| Compound | Space group | Case | Functional | Result |
|---|---|---|---|---|
| Sr$_3$Si$_9$Au$_6$Se$_{16}$S$_8$ | P1 | - | ML-r2SCAN+rVV10 | mean lattice thermal conductivity with one isotope of each element at 300 K by the Boltzmann equation in r2SCAN 0.4 W/(m K) |
| ZrBa$_4$P$_4$ | P2$_1$/c | temperature: 300 | ML-r²SCAN | mean lattice thermal conductivity with one isotope of each element at 300 K by the Boltzmann equation in r2SCAN 0.9 W/(m K) |
| CaSb$_7$Te$_{12}$As$_3$ | Pnma | at a temperature of 300 K | ML-r²SCAN | isotopically pure lattice thermal conductivity 0.5 W/(m K) |
| MgHf$_2$O$_{10}$Nb$_2$ | P2$_1$/c | - | ML-r²SCAN | mean lattice thermal conductivity with one isotope of each element at 300 K by the Boltzmann equation in r2SCAN 5 W/(m K) |
| Cd$_2$MgSeS$_2$ | Cmc2$_1$ | at a temperature of 300 K | ML-r2SCAN+rVV10 | isotopically pure lattice thermal conductivity 5 W/(m K) |
| ZrScMgN$_3$ | P3m1 | at a temperature of 300 K | ML-r²SCAN | isotopically pure lattice thermal conductivity 15 W/(m K) |
| defect pyrochlore potassium niobate | - | at a temperature of 300 K | ML-r²SCAN | isotopically pure lattice thermal conductivity 2.7 W/(m K) |
| BaSn2F6 | C2/c | at 300 K | ML-r²SCAN | isotopically pure lattice thermal conductivity 0.9 W/(m K) |
| Ba2MgSeO6 | Fm-3m | - | ML-r²SCAN | mean lattice thermal conductivity with one isotope of each element at 300 K by the Boltzmann equation in r2SCAN 9 W/(m K) |
| europium molybdate | C2/c | - | ML-r²SCAN | mean lattice thermal conductivity with one isotope of each element at 300 K by the Boltzmann equation in r2SCAN 1.5 W/(m K) |
| Be$_3$SeTe$_2$ | Cmc2$_1$ | temperature: 300 | ML-r²SCAN | mean lattice thermal conductivity with one isotope of each element at 300 K by the Boltzmann equation in r2SCAN 48 W/(m K) |
| MnGeTeO3 | P21/m | at 300 K | ML-r2SCAN+rVV10 | isotopically pure lattice thermal conductivity 4 W/(m K) |
| OsNa$_2$O$_3$ | Cmc2$_1$ | at a temperature of 300 K | ML-r²SCAN | isotopically pure lattice thermal conductivity 4 W/(m K) |
| Cs$_{6}$ZnAs$_{2}$Te | No. 166 | at T = 300 K | ML-r2SCAN+rVV10 | isotopically pure lattice thermal conductivity 0.4 W/(m K) |
| Ta$_3$NaO$_8$ | P2$_1$/c | - | ML-r²SCAN | mean lattice thermal conductivity with one isotope of each element at 300 K by the Boltzmann equation in r2SCAN 4 W/(m K) |
| CdCa$_2$KBr$_6$Cl$_5$ | P2$_1$/m | at a temperature of 300 K | ML-r2SCAN+rVV10 | isotopically pure lattice thermal conductivity 0.5 W/(m K) |
| germanium nitride | I-43d | at a temperature of 300 K | ML-r²SCAN | isotopically pure lattice thermal conductivity 93 W/(m K) |
| TiZnAg$_2$Te$_4$ | I-4 | temperature: 300 | ML-r2SCAN+rVV10 | mean lattice thermal conductivity with one isotope of each element at 300 K by the Boltzmann equation in r2SCAN 0.9 W/(m K) |
| Hg$_4$GaTl$_3$Se$_2$S$_6$ | Cm | at a temperature of 300 K | ML-r2SCAN+rVV10 | isotopically pure lattice thermal conductivity 0.3 W/(m K) |
| W$_2$ScCuO$_8$ | C2/c | - | ML-r²SCAN | mean lattice thermal conductivity with one isotope of each element at 300 K by the Boltzmann equation in r2SCAN 3.1 W/(m K) |
| PaCa$_2$N$_3$ | Cmmm | at a temperature of 300 K | ML-r²SCAN | isotopically pure lattice thermal conductivity 9 W/(m K) |
| lithium strontium germanate | P3$_1$21 | at a temperature of 300 K | ML-r²SCAN | isotopically pure lattice thermal conductivity 4 W/(m K) |
| Mo$_3$Li$_4$S$_5$ | P-1 | at a temperature of 300 K | ML-r2SCAN+rVV10 | isotopically pure lattice thermal conductivity 4 W/(m K) |
| AcKO$_2$ | R-3m | at a temperature of 300 K | ML-r²SCAN | isotopically pure lattice thermal conductivity 4 W/(m K) |